{"formula": "B3Te4", "sg": "C2/m, no. 12", "xc": "ML-r2SCAN", "vibrational free energy at 200 K [meV per atom]": 34.5}